Surrogate-model predictions for known or invented materials (not calculations)

Task: estimate the ML-DFT-r2SCAN result for K₃Si₄As₅ (I4₁/acd).
Answer: compression modulus 23.8 GPa